A fitted model's guesses for real and hypothetical materials

With ML-DFT (r2SCAN), we obtain for Cr3Na2Se4Te2 (C2/m, No. 12) a volume per atom of 23.4 Å3/atom. Calculations on Al3GaGe12Hf4V4 (P1, No. 1) with ML-DFT (r2SCAN) yield a total magnetic moment per atom of 0.000 μB per atom. With ML-r2SCAN+rVV10, we obtain for As2BaCd (I4/mmm, No. 139) a 12 component of the elastic stiffness tensor in Voigt notation of 31 GPa. Calculations on Au4Bi3SnSr2 (P-4m2, No. 115) with ML-r2SCAN+rVV10 yield a dip reflectivity R_dip of 48.9 %. Calculations on AuIr2Rh (P4/mmm, No. 123) with ML-DFT (r2SCAN) yield an atomization energy per atom with SOC of 5.30 eV atom⁻¹. With ML-DFT (r2SCAN), we obtain for Au4CaGa2Y2 (C2/m, No. 12) a ρ·λ of 17.9 ×10⁻¹⁶ Ω m². With ML-r2SCAN+rVV10, we obtain for Bi4Br9Cs6I9 (C2, No. 5) a 13 component of the elastic stiffness tensor in Voigt notation of 8 GPa. Calculations on Cr2Co12Si7 (P-6) with ML-DFT (r2SCAN) yield a min. plasma freq. of 1.51 eV. Calculations on H in an interstitial position in CaMgO6Ti2 (R3, No. 146) with ML-r2SCAN, against HSE06's band edges yield a trap depth of the deepest defect level, relative to the nearest band edge of 1.15 eV. With ML-DFT (PBEsol), we obtain for Cr4CuMn2N6 (C2, No. 5) a ρ of 6.93 g/cm³. Calculations on Y3Rh9In3La2 (Pmmm) with ML-DFT (r2SCAN) yield a reflectivity for light of wavelength 650 nm of 57.3 %. With ML-DFT (r2SCAN), we obtain for Bi5Pt2Rh (I4/mmm, No. 139) an imaginary part of the dielectric constant due to interband transitions at 5 eV of 7.62. Calculations on Zr2NbPd9 (P4/mmm) with ML-DFT (r2SCAN) yield a 11 component of the elastic stiffness tensor in Voigt notation of 281 GPa. Calculations on F2PZn3 (P2/m, No. 10) (temp. 300 K) with ML-r2SCAN+rVV10 yield a median relaxation time τ of the heat carriers of 3.51 ps. Calculations on Al12B16Li9Mn3 (Amm2, No. 38) with ML-DFT (r2SCAN) yield a 13 component of the elastic stiffness tensor in Voigt notation of 32 GPa. Calculations on MgNi5As4 (Cmc21) with ML-r2SCAN+rVV10 yield a lightness in the CIE L*a*b* color space of 76.8.